Surrogate-model predictions

compound  theory  remark  result
tetragonal Ni₂B (101)/hexagonal Hf₅Ge₃ (0001)  ML-predicted r2SCAN+rVV10  -  work of separation per unit area 4.14 J m⁻²
orthorhombic TiSi (210)/trirutile-type MgTa₂O₆ (101)  ML-predicted r2SCAN+rVV10  this method failed a lab check: work of separation  work of separation per unit area 0.96 J m⁻²
Nb (110)/YOF (0001) interface  ML-predicted r2SCAN+rVV10  this method failed a lab check: a work of adhesion's change between two substrates  interface separation energy 0.65 J m⁻²
cubic CsF (100)/cubic ZnSe (100)  ML-predicted r2SCAN+rVV10  -  work of separation per unit area 0.37 J m⁻²